## Ho3Sc2S6 in C2/m
ML-r2SCAN meta-GGA results
plasma energy ħω_p: 4.27 eV

## ScTiO in P4/nmm
ML-r2SCAN meta-GGA results
plasma energy ħω_p: 3.16 eV

## La8GeAs3C3 in R-3m
ML-r2SCAN+rVV10 results
plasma energy ħω_p: 1.68 eV

## VMnFeGa in P4̄2m
ML-r2SCAN meta-GGA results
plasma energy ħω_p: 3.40 eV

## CaP₃Pd₄C₁₁ in P3m1
ML-r2SCAN meta-GGA results
r2SCAN plasma frequency: 3.10 eV

## LaTbMo₂Si₂N in Cm
ML-r2SCAN meta-GGA results
plasma energy ħω_p: 2.29 eV

## La₂Hf₃Ta₉Zn₂₆Sn₂ in P3m1
ML-r2SCAN meta-GGA results
plasma energy ħω_p: 2.16 eV

## Mg9Sc5Ag5Ir in R3m
ML-r2SCAN meta-GGA results
plasma energy ħω_p: 3.13 eV

## MgPa4O10 in I4/mmm
ML-r2SCAN meta-GGA results
plasma energy ħω_p: 1.17 eV

## Si2TaSe2 in P63/mmc
ML-r2SCAN+rVV10 results
plasma energy ħω_p: 3.13 eV

## TiVCu₄Zn₂ in P4/mmm
ML-r2SCAN meta-GGA results
plasma energy ħω_p: 2.84 eV

## Y₉Al₉FeCo₂Si₆ in P6̄2m
ML-r2SCAN meta-GGA results
plasma energy ħω_p: 1.65 eV

## ScYMn2Ni8 in R3m
ML-r2SCAN meta-GGA results
plasma energy ħω_p: 3.09 eV

## CaRe3O8 in Pmma
ML-r2SCAN, from the Fermi surface results
mean intraband plasma frequency: 2.73 eV

## Ca₂Pt₈Si in Amm2
ML-r2SCAN meta-GGA results
plasma energy ħω_p: 3.72 eV

## Y₃Ir₂Ag in P4/mmm
ML-r2SCAN meta-GGA results
plasma energy ħω_p: 4.56 eV